Properties predicted by machine learning for materials that may not exist (not simulated directly)

With ML-r²SCAN+U, we obtain for tetragonal GdMoS4 (I41/amd) a distance to the next conduction band of its spin of 0.14 eV.